Output of a DFT surrogate for real and hypothetical materials.

When Pd12Ag4Fe3Mg in P4/mmm, tetragonal is calculated with ML-r²SCAN, quasi-harmonic to first order, the mean linear thermal expansion coefficient at 300 K from r2SCAN is 13.9 ppm/°C. We ran ML-r²SCAN+rVV10 on C8H8Br2N2O3 in Cc, monoclinic and found that its estimated energy band gap is 2.81 eV. We ran ML-r²SCAN on the (100) facet of Co2Zr2Mg in P4/mbm, tetragonal and found that its E_surf is 1.75 J m⁻². We ran ML-HSE06 with spin-orbit coupling where it matters, over all directions on Sn2OF2 in P42/nmc, tetragonal and found that its effective mass of electrons is 0.60 m_0. We ran ML-r²SCAN on NiCaAs2 in P21/m, monoclinic and found that its shear modulus G is 35.4 GPa. We ran ML-HSE06+SOC on In0.375Ga0.625As0.875Sb0.125/GaSb on InP(001) (remark: this method failed a lab check) and found that its conduction band offset ΔEc (positive if lower in In0.375Ga0.625As0.875Sb0.125) is 0.83 eV. We ran ML-HSE on Ca3CuO4 in Cmmm, orthorhombic and found that its ε∞ is 3.86. We ran ML-HSE on CaScF5 in C2/c and found that its estimated energy band gap is 8.97 eV.